Values estimated by a neural network for possibly hypothetical materials

With ML-r2SCAN+rVV10 with HSE06 band edges, we obtain for rhombohedral PrAlO₃(112̄0)/monoclinic La₂Si₂O₇(011), lattice match 2 (remark: 4f levels left out) a VBO (PrAlO₃ relative to La₂Si₂O₇) of -0.21 eV. Calculations on orthorhombic BaZnF₄(110)/cubic AlP(111)B, lattice match 2 with ML-r2SCAN+rVV10 with HSE06 band edges yield a VBO (BaZnF₄ relative to AlP) of -3.81 eV. With ML-r2SCAN+rVV10 with HSE06 band edges, we obtain for R-3m SnSb2Te4(0001) on P-4m2 InGaAs2(112) [zincblende (110)], fit 2 a VBO (SnSb₂Te₄ relative to InGaAs₂) of 0.06 eV. With ML-r2SCAN+rVV10 with HSE06 band edges, we obtain for R-3m NaHoS2(10-14) on R-3m KYS2(10-14) (remark: 4f levels left out) a VBO (NaHoS₂ relative to KYS₂) of 0.00 eV. Calculations on antifluorite Mg₂Si(110)/cubic Rb₂O(111) with ML-r2SCAN+rVV10 with HSE06 band edges yield a VBO (Mg₂Si relative to Rb₂O) of 0.12 eV. With ML-r2SCAN+rVV10 with HSE06 band edges, we obtain for SiO₂(100) (P4₁2₁2)/orthorhombic antiperovskite Ba₃GeO(010) a VBO (SiO₂ relative to Ba₃GeO) of -5.23 eV. With ML-r2SCAN+rVV10 with HSE06 band edges, we obtain for monoclinic Ba₂ZnO₃(001)/kesterite Cu₂ZnSnS₄(100) a VBO (Ba₂ZnO₃ relative to Cu₂ZnSnS₄) of -1.42 eV. Calculations on trigonal SnSe₂(0001)/tetragonal ZnSiAs₂(110) with ML-r2SCAN+rVV10 with HSE06 band edges yield a VBO (SnSe₂ relative to ZnSiAs₂) of -0.76 eV. With ML-r2SCAN+rVV10 with HSE06 band edges, we obtain for tetragonal BaSrTi₂O₆(100) [perovskite (110)]/hexagonal ZnO(101̄0) a VBO (BaSrTi₂O₆ relative to ZnO) of -0.38 eV. With ML-r2SCAN+rVV10 with HSE06 band edges, we obtain for orthorhombic Ca₂SiO₄(010)/pyrite-type RuTe₂(110), lattice match 2 a VBO (Ca₂SiO₄ relative to RuTe₂) of -2.17 eV. With ML-r2SCAN+rVV10 with HSE06 band edges, we obtain for R-3m Bi2Te2Se(0001) on P42/mnm SnO2(100) a VBO (Bi₂Te₂Se relative to SnO₂) of 3.15 eV. Calculations on rhombohedral RbErS₂(101̄4)/cubic Ge(111) with ML-r2SCAN+rVV10 with HSE06 band edges (remark: 4f levels left out) yield a VBO (RbErS₂ relative to Ge) of -2.28 eV. Calculations on Fm-3m BaF2(111) on F-43m BAs(110) with ML-r2SCAN+rVV10 with HSE06 band edges yield a VBO (BaF₂ relative to BAs) of -5.11 eV. With ML-r2SCAN+rVV10 with HSE06 band edges, we obtain for F-43m CdSe(110) on Pnma CaMnO3(100) a VBO (CdSe relative to CaMnO₃) of 1.43 eV. With ML-r2SCAN+rVV10 with HSE06 band edges, we obtain for tetragonal InPS₄(100)/tetragonal CuInSe₂(110) a VBO (InPS₄ relative to CuInSe₂) of -1.61 eV. Calculations on zinc-blende ZnTe(110)/orthorhombic MgTi₂O₅(001) with ML-r2SCAN+rVV10 with HSE06 band edges yield a VBO (ZnTe relative to MgTi₂O₅) of 2.50 eV.